Task: estimate the ML-r2SCAN+rVV10 with HSE06 band edges result for R-3m CuGaO2(01-12) on C2/m Zn2V2O7(110).
Answer: valence offset (film less substrate) 2.14 eV

Q: What does ML-r2SCAN+rVV10 with HSE06 band edges give for BaTe2 (101)/Ta2O5 (110)?
A: The valence offset (film less substrate) is 3.14 eV.

Task: estimate the ML-r2SCAN+rVV10 with HSE06 band edges result for GeSb2Te4 (0001)/PrSF (001) (remark: 4f levels left out).
Answer: valence offset (film less substrate) 2.01 eV

Task: estimate the ML-r2SCAN+rVV10 with HSE06 band edges result for Rb2TeCl6 (100)/Li3Sb (110).
Answer: valence offset (film less substrate) -2.84 eV

Task: estimate the ML-r2SCAN+rVV10 with HSE06 band edges result for PbTe (100)/MgAl2O4 (100).
Answer: valence offset (film less substrate) 3.82 eV

Q: What does ML-r2SCAN+rVV10 with HSE06 band edges give for P42/nmc HfO2(001) on I-4 Cu2ZnSnS4(100)?
A: The valence offset (film less substrate) is -3.17 eV.

Task: estimate the ML-r2SCAN+rVV10 with HSE06 band edges result for MgMoO4 (010)/CuGaSe2 (110).
Answer: valence offset (film less substrate) -3.25 eV

Task: estimate the ML-r2SCAN+rVV10 with HSE06 band edges result for MgSe2 (110)/Ge (110), lattice match 2.
Answer: valence offset (film less substrate) -1.48 eV